Estimates for ideal, clean interfaces

{"formula": "Bi(0001) on NaCl(110) (rock salt structure)", "xc": "ML-estimated r²SCAN+rVV10", "remark": "this method failed a lab check: a work of adhesion's change between two substrates", "interface separation energy [J/m^2]": 0.25}
{"formula": "hexagonal Ti5Si3(10-10)/orthorhombic Ta3N5(001)", "xc": "ML-estimated r²SCAN+rVV10", "remark": "this method failed a lab check: work of separation", "work of separation per unit area [J/m^2]": 3.75}
{"formula": "rhombohedral KDyS2(10-14)/cubic NbFeSb(110)", "xc": "ML-estimated r²SCAN+rVV10", "work of separation per unit area [J/m^2]": 1.15}
{"formula": "Pt(001)/B-ended HfB2(0001)", "xc": "ML-estimated r²SCAN+rVV10", "remark": "this method has passed no lab check, and failed one on pairs that react", "interface separation energy [J/m^2]": 4.96}
{"formula": "tetragonal YB4(100)/cubic Ti3InN(100)", "xc": "ML-estimated r²SCAN+rVV10", "work of separation per unit area [J/m^2]": 2.7}
{"formula": "P63/mmc MnSb(10-11) on P4/mmm K2PtCl4(100)", "xc": "ML-estimated r²SCAN+rVV10", "remark": "this method failed a lab check: work of separation", "work of separation per unit area [J/m^2]": 0.38}
{"formula": "Pm-3n Nb3Te(111) on R-3m La2GeI2(0001)", "xc": "ML-estimated r²SCAN+rVV10", "remark": "this method failed a lab check: work of separation", "work of separation per unit area [J/m^2]": 0.87}
{"formula": "orthorhombic LaRh(111)/orthorhombic YGe(111)", "xc": "ML-estimated r²SCAN+rVV10", "work of separation per unit area [J/m^2]": 1.9}
{"formula": "tetragonal RbN3(001)/cubic CsAu(110)", "xc": "ML-estimated r²SCAN+rVV10", "work of separation per unit area [J/m^2]": 0.38}
{"formula": "cubic DyH2(111)/TaN(11-20) [P-6m2]", "xc": "ML-estimated r²SCAN+rVV10", "work of separation per unit area [J/m^2]": 2.49}
{"formula": "P42/nmc HfO2(100) on R-3 CaSnF6(11-20)", "xc": "ML-estimated r²SCAN+rVV10", "work of separation per unit area [J/m^2]": 1.09}
{"formula": "orthorhombic Nb2C(100)/cubic YNi2(100)", "xc": "ML-estimated r²SCAN+rVV10", "work of separation per unit area [J/m^2]": 3.85}
{"formula": "tetragonal BaNb7O9(001)/cubic Au(111)", "xc": "ML-estimated r²SCAN+rVV10", "work of separation per unit area [J/m^2]": 1.36}
{"formula": "tetragonal Nb5Ge3(110)/cubic Mo3Ga(100)", "xc": "ML-estimated r²SCAN+rVV10", "work of separation per unit area [J/m^2]": 4.67}
{"formula": "tetragonal NbRu(101)/orthorhombic W2C(111)", "xc": "ML-estimated r²SCAN+rVV10", "work of separation per unit area [J/m^2]": 4.71}
{"formula": "cubic LaPt2(110)/rhombohedral PrAlO3(11-20)", "xc": "ML-estimated r²SCAN+rVV10", "remark": "this method failed a lab check: work of separation", "work of separation per unit area [J/m^2]": 2.12}